## HfC(100) on RuSb₂(101)
ML-r2SCAN+rVV10 results
remark: this method failed a lab check
work of separation: 1.81 J/m²

## Cd₅OS₄ [No. 119], interstitial molybdenum (Moᵢ), at the defect's most favorable μ limit
ML-r2SCAN with HSE06 band edges results
remark: further charges may be stable
formation energy with Fermi level in mid gap: 1.97 eV

## junction between Ba₀.₅Pb₀.₅ZrO₃ and Ba₀.₅Sr₀.₅Hf₀.₇₅Sn₀.₂₅O₃, coherently strained to (001)-oriented LaScO₃
an ML model of a dielectric-dependent hybrid + spin-orbit coupling results
remark: this method failed a lab check
hole barrier from the first layer into the second: 1.14 eV

## BaBe₂O₂ [No. 141], sulfur incorporated on the oxygen sublattice (SO)
ML-r2SCAN with HSE06 band edges results
remark: further charges may be stable
transition level above valence band (0/-1): 2.02 eV

## a-Si₂₄.₃La₈.₁Y₂.₈O₆₄.₉
an ML model of a learned potential results
density: 3.47 g/cm³

## Sr4HfO6 [R-3c], Hf and Sr on each other's sites, charge: 0
ML-DFT (r2SCAN) results
energy to exchange two nearby atoms: 2.58 eV

## Co₂Si on GaAs(110)
ML-DFT (r2SCAN) results
interface energy: 1.61 J/m²

## PbFCl-type neodymium oxide chloride, (103) surface plane, from the bulk band edges
ML-hybrid DFT (HSE06) results
remark: 4f levels left out
ionization potential: 7.19 eV

## junction between Ba₀.₅Sr₀.₅TiO₃ and K₀.₅Ag₀.₅Ta₀.₇₅Sb₀.₂₅O₃, coherently strained to (001)-oriented SrTiO₃
an ML model of a dielectric-dependent hybrid + spin-orbit coupling results
remark: this method failed a lab check
hole barrier from the first layer into the second: 0.31 eV

## CrSnTaO6 [P42nm]
ML-r2SCAN+U, with HSE06's ε∞ results
static dielectric constant: 17.8

## Nb₁₅N₂O₃ [No. 186]
ML-DFT (r2SCAN) results
resistivity at 300 K: 114 μΩ cm

## monolayer α-In2Se3 (tetrahedral In down) on Ru(10-10)
ML-r2SCAN+rVV10 with HSE06 band edges results
remark: this method failed a lab check
electron barrier: 0.24 eV